Estimated by a model fitted to DFT

Within ML-HSE, a complex of an arsenic dopant on a silicon site and a tellurium dopant on a nitrogen site in beta-Si$_3$N$_4$ is found to have a complex binding energy ((As$_{Si}$-Te$_{N}$)$^{2+}$ from As$_{Si}^{+}$ + Te$_{N}^{+}$, energy released on pairing) of -0.41 eV.
Within surrogate HSE, a complex of a calcium dopant on an indium site and a hafnium dopant on an indium site in bixbyite In$_2$O$_3$ (remark: shallow levels aren't counted) is found to have a (+/0) CTL above the VBM of 0.32 eV.
A complex of an indium dopant on a zirconium site and a zirconium monovacancy in HfZrO$_4$ [Pc] (an ordered alloy) was studied in ML-HSE, where its complex binding energy ((In$_{Zr}$-V$_{Zr}$)$^{3-}$ from In$_{Zr}^{-}$ + V$_{Zr}^{2-}$, energy released on pairing) equals 0.09 eV.
Diffusion of carbon-site oxygen via carbon vacancies in 4H-SiC (+1 charge state) was studied in estimated r²SCAN, where its migration barrier equals 3.81 eV.
A complex of an arsenic dopant on a hafnium site and a scandium dopant on a hafnium site in HfO$_2$ [Pca2$_1$] was studied in surrogate HSE (remark: shallow levels aren't counted), where its (+/0) CTL above the VBM equals 0.68 eV.
Ti migration by the interstitial mechanism in BeO [P63mc] (wurtzite, charge +1) was studied in ML-HSE, where its migration barrier equals 1.46 eV.
Migration of the nitrogen interstitial in zinc-blende GaP (-1 charge state) was studied in ML-HSE, where its migration barrier equals 1.6 eV.
Within ML-estimated HSE, a complex of a magnesium dopant on a gallium site and a tellurium dopant on a nitrogen site in hexagonal GaN (remark: shallow levels aren't counted) is found to have a (2+/+) CTL above the VBM of 0.29 eV.